{"compound": "bismuth oxybromide", "space_group": "P4/nmm", "method": "ML-r²SCAN shifted to the HSE06 gap + SOC", "refractive index at 589 nm": 2.69}
{"compound": "LiErSe2", "space_group": "R-3m", "method": "ML-r²SCAN shifted to the HSE06 gap", "refractive index at 589 nm": 2.60}
{"compound": "Mg3NiGe4O8", "space_group": "R-3", "method": "ML-r²SCAN+U+rVV10 shifted to the HSE06 gap", "refractive index at 589 nm": 2.43}
{"compound": "Cs2Zn5(HPO4)6·4H2O", "space_group": "P-1", "method": "ML-r²SCAN+rVV10 shifted to the HSE06 gap", "refractive index at 589 nm": 1.57}
{"compound": "Ba2BiAlTe3Se2", "space_group": "P21/c", "method": "ML-r²SCAN shifted to the HSE06 gap", "refractive index at 589 nm": 3.41}
{"compound": "Ba4Sc4Cu3AgTe4S8", "space_group": "P-1", "method": "ML-r²SCAN shifted to the HSE06 gap", "refractive index at 589 nm": 3.18}
{"compound": "BaGaAlO4", "space_group": "C2", "method": "ML-r²SCAN shifted to the HSE06 gap", "refractive index at 589 nm": 1.72}
{"compound": "Tl2LaBSe4", "space_group": "P2/m", "method": "ML-r²SCAN+rVV10 shifted to the HSE06 gap", "refractive index at 589 nm": 3.16}
{"compound": "Cs8H3Br4Cl", "space_group": "R-3m", "method": "ML-r²SCAN+rVV10 shifted to the HSE06 gap", "refractive index at 589 nm": 1.66}
{"compound": "Ra2CaS3", "space_group": "P-3m1", "method": "ML-r²SCAN+rVV10 shifted to the HSE06 gap", "refractive index at 589 nm": 2.22}
{"compound": "C12H28Ca3N30Y2", "space_group": "C2", "method": "ML-r²SCAN+rVV10 shifted to the HSE06 gap", "refractive index at 589 nm": 1.79}
{"compound": "C17H16O4Zn2", "space_group": "C2/c", "method": "ML-r²SCAN+rVV10 shifted to the HSE06 gap", "refractive index at 589 nm": 1.74}
{"compound": "Hf3VCr6Sb2O18", "space_group": "Cm", "method": "ML-r²SCAN+U shifted to the HSE06 gap", "refractive index at 589 nm": 2.32}
{"compound": "K2Mn4Nb2Te3Se7", "space_group": "Immm", "method": "ML-r²SCAN+rVV10 shifted to the HSE06 gap", "refractive index at 589 nm": 3.40}
{"compound": "C4H4CuBrN2Al", "space_group": "P-1", "method": "ML-r²SCAN+rVV10 shifted to the HSE06 gap", "refractive index at 589 nm": 1.87}
{"compound": "MgBeH4", "space_group": "P4_2/nmc", "method": "ML-r²SCAN shifted to the HSE06 gap", "refractive index at 589 nm": 1.86}
{"compound": "NaBiTe2", "space_group": "P21/c", "method": "ML-r²SCAN+rVV10 shifted to the HSE06 gap", "refractive index at 589 nm": 4.84}
{"compound": "Na4RuH6", "space_group": "Immm", "method": "ML-r²SCAN shifted to the HSE06 gap + SOC", "refractive index at 589 nm": 1.91}
{"compound": "MgIn2Br2", "space_group": "R-3m", "method": "ML-r²SCAN shifted to the HSE06 gap", "refractive index at 589 nm": 3.39}
{"compound": "BaLa2Ta2N6", "space_group": "I4/mmm", "method": "ML-r²SCAN shifted to the HSE06 gap", "refractive index at 589 nm": 3.16}
{"compound": "Y2Bi4S9", "space_group": "P-3c1", "method": "ML-r²SCAN shifted to the HSE06 gap + SOC", "refractive index at 589 nm": 4.01}
{"compound": "MnCd14Sn7P14Se8", "space_group": "P1", "method": "ML-r²SCAN shifted to the HSE06 gap", "refractive index at 589 nm": 3.32}
{"compound": "PbMn2Cr4O12", "space_group": "C2", "method": "ML-r²SCAN+U shifted to the HSE06 gap", "refractive index at 589 nm": 2.76}
{"compound": "K3Th(PO4)(P2O7)", "space_group": "R-3", "method": "ML-r²SCAN shifted to the HSE06 gap", "refractive index at 589 nm": 1.60}